Estimates, from a fitted model

# ML-estimated band gap [electron volts]; ML-estimated melting temperature [K]; ML-estimated thermal conductivity λ [W/(m K)]
LiTa0.3V0.7O3 = 3.02, 1200, 2.62
SrS0.95O0.05 [Fm-3m, No. 225] = 4.24, 2500, 6.5
Ba2Se4Si = 3.00, 1500, 0.82
Mn6O19P2Zr4 = 3.77, 1800, 2.42
Al0.7Gd0.3H1.9 = 2.43, 880, 6.8
KTb2CuSe4 = 1.62, 1500, 1.36
Rb0.15Cs0.85K2Sb = 1.11, 910, 0.54
I18K18P2Se3 = 2.85, 780, 0.51